A fitted model's guesses (not simulated directly).

| formula | symmetry | case | functional | remark | result |
|---|---|---|---|---|---|
| Sc0.7Mg0.3Te0.82N0.35 on a GaN substrate | - | - | ML-r²SCAN with hybrid band edges | a learned potential made the glass; this method failed a lab check | electron barrier 0.86 eV |
| Ba3Ti3Si3Te5Se10 | #62 | - | ML-r²SCAN+rVV10 | - | mean lattice thermal conductivity with one isotope of each element at 300 K by the Boltzmann equation in r2SCAN 0.68 W/(m K) |
| La0.5Y0.5Al0.75Sc0.25O3/LaAlO3 heterojunction, pseudomorphic on SrTiO3(001) | - | - | an ML model of a dielectric-dependent hybrid + SOC | this method failed a lab check | hole barrier from the first layer into the second -0.19 eV |
| NCdSe4 | P21/c | - | ML-DFT-PBEsol | - | formation energy 0.00 eV per atom |
| amorphous Ba52Ti48 oxide | - | - | ML-r²SCAN+rVV10 | a learned potential made the glass | density 4.68 g/cm³ |
| (102) Ag5Au4Al surface | #2 | - | ML-BEEF-vdW, on RPBE's structures | - | adsorption energy of CO by BEEF-vdW -0.28 eV |
| ScRhTaO6 | #163 | - | ML-DFT (r2SCAN) | - | shear modulus 84 GPa |
| ordered Mg0.5Cd0.5SnP2 | #82 | - | ML-DFT (r2SCAN) | - | static dielectric constant 11.8 |
| Nd2Mn2AlCo2Ge7 | #11 | - | ML-DFT (r2SCAN) | 4f levels left out | predicted band gap 0.00 eV |
| La4InAg2BiS10 | #15 | - | ML-DFT (r2SCAN) | without LO-TO splitting | highest zone-center phonon 319 cm⁻¹ |
| AgInHf2As4 | #82 | - | ML-DFT (r2SCAN) | - | electronic permittivity by r2SCAN 12.1 |
| Fe(110) in contact with fluorite-structured BaF2(110) | - | - | ML-r²SCAN+rVV10 with HSE06 band edges | - | electron barrier 2.97 eV |
| amorphous 38.9Ta2O5·22.2GeO2·20.8BaO·18.1MgO | - | - | ML-r²SCAN+rVV10 | a learned potential made the glass | formation energy -2.91 eV/atom |
| monolayer MoTe2 on Al(100) | - | - | ML-r²SCAN+rVV10 with HSE06 band edges | this method failed a lab check | electron barrier 0.63 eV |
| rhombohedral Sb2Te2Se(0001)/hexagonal CaAgAs(10-10) | - | - | ML-r²SCAN+rVV10 | this method failed a lab check | work of separation 0.71 J/m² |
| amorphous 90.1HfO2·4.7Y2O3·5.2ZrO2 | - | - | ML-r²SCAN+rVV10 | a learned potential made the glass | Young's modulus 147 GPa |
| (001) BaLa6Zr6V2O27 surface | #35 | - | ML-DFT (r2SCAN) | - | ionization energy 5.79 eV |
| Ca3RuInP4 | #18 | - | ML-DFT (r2SCAN) | - | predicted band gap 0.00 eV |
| CaI2 (2L) | - | - | ML-r²SCAN+rVV10 | this method failed a lab check | work of separation 0.163 J/m² |
| AlxGa1−xAs (x = 0.5)/AlxGa1−xAs (x = 0.25) heterojunction, pseudomorphic on GaAs(001) | - | - | ML-HSE06 + SOC | this method failed a lab check | electron barrier from the first layer into the second -0.18 eV |
| Cr3STe2 | #71 | - | ML-r²SCAN+rVV10 | - | plasma frequency 2.66 eV |
| Sn(100) in contact with wolframite-structured InTaO4(010) | - | - | ML-r²SCAN+rVV10 with HSE06 band edges | - | electron barrier 1.79 eV |
| (2-1-12) SrSnTeO6 surface | #149 | - | ML-r²SCAN+rVV10 | - | ionization energy 6.68 eV |
| Cr2ZrO8 | #31 | native chromium interstitial (Cr(i)) | ML-DD-RSH-CAM | further charges may be stable | transition level above valence band (0/-1) 4.07 eV |
| Nb2AlC on top of CdS(0001) | - | - | ML-r²SCAN with HSE06 band edges | this method failed a lab check | electron barrier -0.19 eV |
| YPtBi2 | #129 | - | ML-DFT (r2SCAN) | - | formation energy -0.70 eV per atom |
| orthorhombic PdSe2(001)/trigonal CaMg2Sb2(0001) | - | - | ML-r²SCAN+rVV10 | this method failed a lab check | work of separation 0.58 J/m² |
| FeNb12Al3 | Pmmm | (012) surface | ML-DFT (r2SCAN) | - | surface energy 2.38 J/m² |
| Se10H11NO4 | P21/m | - | ML-r²SCAN+rVV10 | - | formation energy -0.40 eV per atom |
| Pb3HfTi2O9 | Cm | N on O's site, in the growth that favours it most | ML-r²SCAN with HSE06 band edges | further charges may be stable | formation energy with Fermi level in mid gap 2.59 eV |
| amorphous 56WO3·44HfO2 | - | - | ML-DFT (r2SCAN) | a learned potential made the glass | static dielectric constant 11.9 |
| D0a Cu3Al(001)/orthorhombic BaPdS2(110) | - | - | ML-r²SCAN+rVV10 with HSE06 band edges | this method failed a lab check | electron barrier 0.04 eV |